Output of a DFT surrogate for possibly hypothetical materials.

ML-r2SCAN gives In and Ir on each other's sites in intermetallic Mn₂Ir₂In (P4/mbm) (charge: 0) an energy cost of swapping two nearby atoms of 1.47 eV.
ML-r2SCAN+rVV10 gives an intermetallic La₃BeBi₅(112̄0) slab (P6₃/mcm) an E_surf of 0.72 J/m².
ML-r2SCAN gives Cu and Pt on each other's sites in intermetallic ZrCuPt (Pnma) (charge: 0) an energy cost of swapping two nearby atoms of 0.75 eV.
ML-r2SCAN+rVV10 predicts that a-(La₂O₃)₀.₄₈₆(In₂O₃)₀.₃₈₃(SnO₂)₀.₁₃₁ (remark: a learned potential made the glass) has a Young modulus of 87 GPa.